Surrogate-model predictions

formula; space group; system; theory; remark; result
baddeleyite-type HfO2; -; P substituting for O paired with Mo substituting for Hf; ML-HSE06; shallow levels aren't counted; transition level above valence band (+7/+5) 1.48 eV
alpha-Al2O3; R-3c; I on O's site next to N on O's site; surrogate HSE06; -; binding energy (positive if they attract) (between neutral defects) 5.41 eV
Si3N4; P63/m; Te migration by the interstitial mechanism, β-phase, charge +2; ML-estimated r2SCAN; -; migration barrier 0.19 eV
orthorhombic Si2N2O; -; diffusion of interstitial Ta, +3 charge state; surrogate r2SCAN; -; migration barrier 1.22 eV
molybdenite (MoS2); #194; Y substituting for Mo paired with Nb substituting for Mo; ML-predicted HSE06; -; binding energy (positive if they attract) (Nb_Mo(-1) + Y_Mo(-2) → Nb_Mo–Y_Mo(-3)) -0.87 eV
diamond cubic Si; -; Cl interstitial paired with substitutional O; surrogate HSE06; -; binding energy (positive if they attract) (O_Si(0) + Cl_i(+1) → O_Si–Cl_i(+1)) 2.08 eV
monoclinic Ga2O3; -; Mn interstitial paired with Sn substituting for Ga; surrogate HSE06; -; binding energy (positive if they attract) (Sn_Ga(+1) + Mn_i(+3) → Sn_Ga–Mn_i(+4)) -1.26 eV
Cu2O; #224; C interstitial paired with a Be interstitial; ML-HSE06; shallow levels aren't counted; transition level above valence band (+2/+1) 0.13 eV
cubic BAs; #216; W substituting for B paired with Be substituting for B; surrogate HSE06; -; binding energy (positive if they attract) (Be_B(-1) + W_B(+3) → Be_B–W_B(+2)) 1.23 eV
wurtzite GaN; P63mc; Si on Ga's site next to interstitial Cl; ML-predicted HSE06; -; binding energy (positive if they attract) (between neutral defects) 1.27 eV
α-quartz SiO2; #154; Nb substituting for Si paired with C substituting for Si; ML-estimated HSE06; -; binding energy (positive if they attract) (C_Si(0) + Nb_Si(+1) → C_Si–Nb_Si(+1)) 0.64 eV
ZB GaAs; -; Na interstitial paired with Cl substituting for As; estimated HSE06; shallow levels aren't counted; transition level below conduction band (+3/+1) 0.78 eV